Surrogate-model predictions for possibly hypothetical materials (not calculations).

When Si2As2HS (C2/m) is calculated with ML-r²SCAN+rVV10, the E_f is -0.21 eV/atom.